# Output of a DFT surrogate for real and hypothetical materials

[ML-r2SCAN+rVV10] P6422 TaSi2(10-11) on R-3m PtCoO2(0001), fit 3 (remark: this method failed a lab check): work of separation = 6.00 J/m²
[ML-r2SCAN+rVV10] CaZnF₄(001)/BiFeO₃(112̄0) stack (remark: this method failed a lab check): work of separation = 1.58 J/m²